## Cs3ZrF7 [P4/mbm]
ML-r2SCAN+rVV10 results
estimated bandgap energy: 6.34 eV